Machine-learning estimates, not calculations

Fm-3m Rh(111) on P63/mmc AlTi4N3(0001); surrogate r²SCAN+rVV10; interfacial work of separation: 6.3 J m-2
cubic ruthenium aluminide (100) grown on monoclinic Nb2Se3 (10-1); surrogate r²SCAN+rVV10; interfacial work of separation: 2.53 J m-2
monoclinic Pt3Si (10-1) grown on B1 erbium arsenide (100); surrogate r²SCAN+rVV10; interfacial work of separation: 2.08 J m-2
trigonal Ni2In3 (10-10) grown on face-centered cubic gold (111); surrogate r²SCAN+rVV10; interfacial work of separation: 2.31 J m-2
L12-ordered CuAu3 (110) grown on cubic zinc aluminate (110); surrogate r²SCAN+rVV10 (remark: this method failed a lab check: work of separation); interfacial work of separation: 1.36 J m-2
β-Co (110) grown on rhombohedral germanium telluride (11-20); surrogate r²SCAN+rVV10 (remark: this method failed a lab check: work of separation); interfacial work of separation: 2.59 J m-2
bismuth (0001) on a C-terminated tungsten carbide (0001) substrate; surrogate r²SCAN+rVV10 (remark: this method has passed no lab check, and failed one on pairs that react); interfacial work of separation: 1.54 J m-2
cubic Pd3Sn (111) grown on tetragonal titanium aluminide (101); surrogate r²SCAN+rVV10; interfacial work of separation: 3.86 J m-2